Estimates, from a fitted model

# ML-estimated atomic volume [Å³ per atom]
SnTeSe₄ [C2/m, monoclinic] is 27
Mn₃B₂Ti₃O₁₂ is 10.5
Mg5Ga2Sb6 is 28
NiIn2O4 is 12.0
GdCu₆Sn₆ [Cmcm, orthorhombic] is 18.8
BaCaP2 is 28
Na2TiZn2SiO7 is 12.3
KInO₂ is 14.3
NaLu₂O₂N₂H₄I [P2₁/c, monoclinic] is 14.2
NaIn₃S₃ is 25
Sc₃MnO₄ is 12.0
K₂As₃H₅O₁₁ is 12.7
LuBiSe₃ is 27
NaH6C3BrN2 is 12.0
La₀.₉Mg₀.₁B₂Ir₃ is 13.7
ZrCu₄Br₄O₄ is 18.9
AsP₂O₇ is 12.3
CeSn2H7SO8 is 10.8
Dy₂.₉₄Sr₀.₀₆GaS₆ [Cmc2₁, orthorhombic] is 22
Zn₇Se₂Cl₆O₈ is 17.7
K₆AlGa₃Fe₃F₂₄ is 14.1
Ta₆Si₂Ge₃O₂₅ is 12.9
GeIrLa is 22
NaCaFeF₆ is 13.8
Eu₃AgF₁₀ [Fm3̄m, cubic] is 13.7
GdRhO₃ is 11.6
Nb₂H₈C₅O₅F₈ [P2₁/c, monoclinic] is 11.3
Hg4P2I3 is 30
RbH₄IO₂ is 17.2
CaHOF is 12.1
SrNiN is 17.2
Ca₂CoH₆O₆ is 8.9